Every entry in this file is a machine-learned estimate of what the listed functional would return, not a calculated or measured result. Some random noise has been added.

The relaxed separation work (lower of the values for leaving the impurity on the film or on the substrate) for the Sr(001)/CrB-type YSi(010) interface with an amount of C equivalent to 0.88 ML (remark: this method has passed no lab check, and failed one on pairs that react), according to surrogate r2SCAN+rVV10, is 1.1 J/m2.
For a layer of Pd(001) on a substrate of Li3PO4(010) (lithiophosphate structure) with 11.4 atoms/nm² of F sandwiched between them (remark: this method failed a lab check: a work of adhesion's change between two substrates), we find the surrogate r2SCAN+rVV10 relaxed work of separation (impurity left on the energetically preferred surface) to be 1.10 J/m2.
Next is the Ni(111)/scheelite-type SrMoO4(001) interface with 6.9e14 atoms/cm² of S (remark: not checked against measurements), where surrogate r2SCAN puts the work of separation at 0.0 J/m².
What does surrogate r2SCAN+rVV10 give for the relaxed work of separation of an interface holding H at 0.58 monolayer coverage between NiAl(110) and TiB(101) (FeB structure) (remark: this method has passed no lab check, and failed one on pairs that react)? 1.5 J/m².
The relaxed interfacial work of separation that surrogate r2SCAN assigns to Sr-ended SrHfO3(101) (orthorhombic perovskite structure) coated with RuAl(110), with 9.0 F atoms per square nanometre at the boundary (remark: not checked against measurements) is 1.37 J/m2.
For the Sr(111)/Al-ended 211 MAX-type V2AlC(0001) interface after the addition of C at 5.2 atoms per nm² (remark: this method has passed no lab check, and failed one on pairs that react), we find the surrogate r2SCAN+rVV10 impurity-modified work of separation to be 1.7 J/m².
